At the ML-r2SCAN level, V2USe6 (C2/m) shows a resistivity at 300 K of 175 μΩ cm.
According to ML-r2SCAN+rVV10, the (031) face of MgLi2GeS4 (Pmn21) has a surface energy of 0.5 J/m².
According to ML-r2SCAN with HSE06's shift, melt-quenched amorphous Al2O3–Lu2O3 (54 mol% Al2O3, 46 mol% Lu2O3) (remark: a learned potential made the glass; this method failed a lab check) has an estimated Tauc gap of 5.5 eV.
According to ML-r2SCAN+U, Co8K7N6O26 (P-1) has an estimated band gap of 2.2 eV.
According to ML-r2SCAN, Mn2Pt5Ge (Cmmm) has a formation energy of -0.5 eV per atom.
At the ML-HSE06 level, Nb2RaO6 (C2221) (remark: without LO-TO splitting) shows a highest zone-center phonon frequency of 914 cm⁻¹.
At the ML-r2SCAN level, a dilute Y impurity in Zr (P63/mmc) shows a heat of solution from its element of 0.4 eV.
According to ML-r2SCAN+rVV10 with HSE06 band edges, ML MoSi2N4 in contact with Ag (110) (remark: this method failed a lab check) has an electron barrier of 0.0 eV.